Compound  Space group  System  Theory  Result
CoRh2Se4  Fd-3m  -  ML-DFT (r2SCAN)  minimum lattice thermal conductivity κ_min 0.728 W/m·K
Ba₄KSb₃O₁₂  Im-3m  at T = 300 K  ML-DFT (r2SCAN)  median v_g of heat-carrying phonons 2.46 km/s
beryllium arsenide  P4₂/nmc  -  ML-DFT (r2SCAN)  stiffness coefficient c11 174 GPa
Ba₆Zn₅Ni₄Sn₁₂Rh₁₀Au₃  P-4m2  -  ML-DFT (r2SCAN)  worst-axis resistivity scaling figure of merit ρ_0 × λ 66 ×10⁻¹⁶ Ω m²